Compound & Theory & Electron barrier height [eV] \\
\hline
Nb2O5(100) covered by NiAl(110) & ML-r2SCAN+rVV10 with HSE06 band edges & 0.4 \\